Neural-network predictions for known or invented materials (not calculations).

When Ni14 O39 Sr14 [No. 1] is calculated with ML-r²SCAN+U, the electron DOS mass mde is 9.1 m₀.
When Al2 Mn1 S3 Te1 [No. 1] is calculated with ML-r²SCAN, the electron DOS mass mde is 2.40 m₀.
When Cs1 F15 Sn3 W2 [No. 136] is calculated with ML-r²SCAN+U, the electron DOS mass mde is 7.0 m₀.
We ran ML-r²SCAN+rVV10 on La6IrCl11 [C2/m] and found that its electron DOS mass mde is 7.0 m₀.
We ran ML-r²SCAN on La4 Mg1 O9 [No. 13] and found that its electron DOS mass mde is 3.4 m₀.
When BaCaNI [R3m] is calculated with ML-r²SCAN, the electron DOS mass mde is 1.38 m₀.
When Ca3 Ge4 Mg1 Ni4 S12 [No. 44] is calculated with ML-r²SCAN+rVV10, the electron DOS mass mde is 2.7 m₀.
We ran ML-r²SCAN+rVV10 on Cs3 In2 K1 Se2 [No. 156] and found that its electron DOS mass mde is 0.77 m₀.
When Rb3 Se6 Sr2 U1 [No. 12] is calculated with ML-r²SCAN+rVV10, the electron DOS mass mde is 8.7 m₀.
We ran ML-r²SCAN+rVV10 on C₄₀H₃₂Br₂O₂ [No. 119] and found that its electron DOS mass mde is 5.5 m₀.
We ran ML-r²SCAN on Ba1 Cs2 Mg2 Mo2 O10 [No. 5] and found that its electron DOS mass mde is 6.1 m₀.
We ran ML-r²SCAN on Al2 Ca1 O7 Sb2 [No. 155] and found that its electron DOS mass mde is 2.39 m₀.
When Br1 Cd1 F2 [No. 2] is calculated with ML-r²SCAN+rVV10, the electron DOS mass mde is 0.85 m₀.
We ran ML-r²SCAN+rVV10 on As1 Au2 P1 Rb4 [No. 38] and found that its electron DOS mass mde is 0.46 m₀.
When Na14BP8H11 [P2/m] is calculated with ML-r²SCAN+rVV10, the electron DOS mass mde is 0.83 m₀.
We ran ML-r²SCAN+rVV10 on C₄H₁₀F₄HfSe₂ [No. 4] and found that its electron DOS mass mde is 11.8 m₀.